Estimated by a model fitted to DFT

[estimated r2SCAN+rVV10] CaS(100) covered by Si3Ge(210) [diamond structure (310)]: ideal work of separation (W_sep) = 0.65 J m⁻²
[estimated r2SCAN+rVV10] Pm-3m NbRh3(100) on Pm-3m Cu3Au(110): ideal work of separation (W_sep) = 4.1 J m⁻²
[estimated r2SCAN+rVV10] P6/mmm YGa2(10-11) on I4/mmm Pt2Si(101): ideal work of separation (W_sep) = 2.57 J m⁻²
[estimated r2SCAN+rVV10] PbSe(110) covered by ZnF2(101): ideal work of separation (W_sep) = 0.48 J m⁻²
[estimated r2SCAN+rVV10] film of Mo(110) on Zr-terminated SrZrO3(101) (remark: this method failed a lab check: a work of adhesion's change between two substrates): separation work = 1.73 J m⁻²
[estimated r2SCAN+rVV10] Cu(111) covered by NdPt2(111): ideal work of separation (W_sep) = 2.89 J m⁻²
[estimated r2SCAN+rVV10] Cs(110) covered by MoP(10-10): ideal work of separation (W_sep) = 1.3 J m⁻²
[estimated r2SCAN+rVV10] AgI(100) covered by Bi2MgO6(110): ideal work of separation (W_sep) = 0.68 J m⁻²
[estimated r2SCAN+rVV10] Fm-3m Al(100) on Pnma BaH2(001) (remark: this method failed a lab check: work of separation): ideal work of separation (W_sep) = 0.56 J m⁻²
[estimated r2SCAN+rVV10] K2PdCl4(100) covered by PdSi(101) (remark: this method failed a lab check: work of separation): ideal work of separation (W_sep) = 0.4 J m⁻²
[estimated r2SCAN+rVV10] KSmS2(10-11) covered by NiB(111) (remark: this method failed a lab check: work of separation): ideal work of separation (W_sep) = 0.77 J m⁻²
[estimated r2SCAN+rVV10] AlGaAs2(001) [zincblende (100)] covered by Ir3Si4(100) (remark: this method failed a lab check: work of separation): ideal work of separation (W_sep) = 1.86 J m⁻²
[estimated r2SCAN+rVV10] P6/mmm YCo5(0001) on Fd-3m MgCu2(111): ideal work of separation (W_sep) = 3.95 J m⁻²
[estimated r2SCAN+rVV10] NaLuS2(0001) covered by Sb(0001) (remark: this method failed a lab check: work of separation): ideal work of separation (W_sep) = 0.33 J m⁻²
[estimated r2SCAN+rVV10] cubic SrZrO3(100) covered by HfC(100) (remark: this method failed a lab check: work of separation): ideal work of separation (W_sep) = 1.51 J m⁻²
[estimated r2SCAN+rVV10] CeO2(110) covered by Ca3WO6(010): ideal work of separation (W_sep) = 1.41 J m⁻²
[estimated r2SCAN+rVV10] LaNbO4(110) covered by VRh3(100) (remark: this method failed a lab check: work of separation): ideal work of separation (W_sep) = 1.26 J m⁻²
[estimated r2SCAN+rVV10] Co2AlSi2(11-20) covered by Hf5Si3(10-10): ideal work of separation (W_sep) = 3.77 J m⁻²
[estimated r2SCAN+rVV10] CaF2(110) covered by Cr2AlC(0001) (remark: this method failed a lab check: work of separation): ideal work of separation (W_sep) = 0.64 J m⁻²
[estimated r2SCAN+rVV10] Pnma Ni2Si(001) on Fm-3m Cu(100): ideal work of separation (W_sep) = 3.6 J m⁻²
[estimated r2SCAN+rVV10] BeSiN2(100) covered by FeAl3Si2(100) (remark: this method failed a lab check: work of separation): ideal work of separation (W_sep) = 2.63 J m⁻²
[estimated r2SCAN+rVV10] Fd-3m ZnAl2O4(100) on F-43m GaP(100): ideal work of separation (W_sep) = 2.43 J m⁻²
[estimated r2SCAN+rVV10] WTe2(001) covered by Ta5Si3(101): ideal work of separation (W_sep) = 1.5 J m⁻²
[estimated r2SCAN+rVV10] Pm-3m RuAl(111) on I41/amd TbAsO4(100) (remark: this method failed a lab check: work of separation): ideal work of separation (W_sep) = 1.38 J m⁻²
[estimated r2SCAN+rVV10] RuP2(001) covered by NdB6(111) (remark: this method failed a lab check: work of separation): ideal work of separation (W_sep) = 2.18 J m⁻²
[estimated r2SCAN+rVV10] AgLaOS(001) covered by NdSe2(100): ideal work of separation (W_sep) = 1.12 J m⁻²
[estimated r2SCAN+rVV10] LiZnP(110) covered by WC(10-10) (remark: this method failed a lab check: work of separation): ideal work of separation (W_sep) = 1.48 J m⁻²
[estimated r2SCAN+rVV10] Cu6Sn5(100) covered by Hf(10-10): ideal work of separation (W_sep) = 3 J m⁻²
[estimated r2SCAN+rVV10] Zr2Si(101) covered by Li(100): ideal work of separation (W_sep) = 1.76 J m⁻²
[estimated r2SCAN+rVV10] FeNi3(111) covered by AuSn4(001): ideal work of separation (W_sep) = 2.64 J m⁻²
[estimated r2SCAN+rVV10] HfTe3(001) covered by Cr2AlC(0001): ideal work of separation (W_sep) = 2.05 J m⁻²
[estimated r2SCAN+rVV10] Fm-3m PtIn2(110) on Pm-3n Nb3Pt(110): ideal work of separation (W_sep) = 3.2 J m⁻²